Estimates, from a fitted model

Columns: ML-estimated enthalpy of formation [eV per atom]; ML-estimated atomic volume [Å³]; ML-estimated melting temperature [K]; ML-estimated Debye temperature [K]; ML-estimated thermal conductivity [W/m·K]
Rb2Se2Tl: -0.96, 37, 851, 130, 0.60
FeHO: -1.02, 8.8, 984, 457, 4.53
P2F [#205]: -0.95, 19.8, 484, 231, 5.5
NiSiGe: -0.26, 14.1, 1125, 365, 35.8
CoN2: 0.24, 8.2, 1254, 712, 40.2
Tl2ReI6: -0.38, 37, 728, 96.5, 0.55
W3BeO10: -2.25, 13.5, 1399, 352, 3.25
MoAlC: -0.29, 12.1, 2098, 564, 19.7
Be3Ba2I2F8: -3.35, 18.3, 982, 245, 1.64
Sc2Se3: -1.91, 24, 1813, 297, 2.88
Ta3Ge: -0.24, 17.1, 2453, 257, 11.6
MgBi [P63/mmc]: -0.27, 29, 744, 156, 13.9
In1.251Al0.834S3 [#227]: -0.99, 21, 1294, 301, 1.48
PC5N5O2: 0.07, 16.5, 382, 217, 3.47
Ru0.4Pd0.6B2: -0.25, 9.0, 1716, 587, 42.0
CuKS2: -0.70, 23, 810, 240, 1.39
Ho2Cu2S5 [#33]: -1.45, 20, 1397, 282, 1.34
Cs0.8Li0.2Ru4O8: -1.25, 12.4, 1497, 368, 3.54
La3Ge11: -0.48, 21, 1202, 283, 20.1
ordered Ba0.6Sr0.4F2: -4.20, 18.3, 1568, 308, 3.35
AgAs3: 0.03, 22, 837, 226, 1.25
HfCu2: -0.18, 15.0, 1439, 283, 23.7
SrLi2Mg2TiN4: -1.10, 12.3, 1596, 576, 3.53
MgSeO4: -1.67, 12.0, 1164, 482, 5.2
Au7Yb2 [#63]: -0.55, 18.5, 1427, 160, 35.5
LaAs3: -0.85, 24, 1400, 257, 4.13
Cu4ZrN4: -0.14, 11.4, 1260, 383, 5.8
Ni4Mg3: -0.18, 14.3, 1214, 396, 40.2
CeNaRb2Br6: -2.11, 37, 930, 146, 0.65
BiRbS6: -0.45, 26, 765, 181, 0.73